Approximate values: calculated results with some random noise added.

Estimated VBO (InSe relative to Cu2WS4) for monolayer Cu2WS4 stacked on monolayer InSe (remark: this method failed a lab check: barrier for holes) (approximate r2SCAN+rVV10 with HSE06 band edges): -0.4 eV.
The segregation energy from bulk Si0.5Ge0.5 obtained with approximate r2SCAN meta-GGA for an interstitial Cl atom at the Si0.5Ge0.5-on-Si(001) interface (0.84 × 10¹⁴ atoms per square centimeter) (remark: the alloy is an ordered stand-in) is about -0.03 eV.
The approximate r2SCAN meta-GGA value of the segregation energy per defect for a Σ9(221) grain boundary in Cu with C in hole 1 and C in hole 3 and O for its roomy atom is about -0.4 eV.
Approximate r2SCAN (VASP, relaxed) | C_Si on the film side of the a-Ti0.62(Si,Ge)0.38/Si0.5Ge0.5 interface (sample 1, site 2, coordination: 5 Ti + 2 Ge) | energy change on segregation from the bulk | -1.44 eV
[approximate r2SCAN meta-GGA] The interfacial segregation energy (Si bulk reference) for the F interstitial at the interface between Ge and the Si(001) substrate (1.69 × 10¹⁴ atoms per square centimeter) is about -0.1 eV.
With the approximate r2SCAN (Ansatz, relaxing) functional, the segregation energy per defect for the Ru grain boundary on (10-12) with its tightly packed Ru atom replaced by S works out to about -1.5 eV.
The approximate HSE06 hybrid DFT data give the pair binding energy for Fermi level at the host's own trapped hole's level (isolated defects minus complex) for the hydrogen-oxygen pair (H_i–O_i) in A-La2O3 (remark: the host may rearrange around O_i(+2)) as about -0.68 eV.
In approximate r2SCAN+rVV10 with HSE06 band edges, the VBO (MgCl2 relative to LaOCl) associated with monolayer LaOCl stacked on monolayer MgCl2 (remark: this method failed a lab check: barrier for holes) is -0.9 eV.
The metastable transition level ε(0/1-) measured down from the CBM for Al on Ga's site next to interstitial H in wurtzite GaN (P63mc), according to approximate HSE06 hybrid DFT, is 1.19 eV.
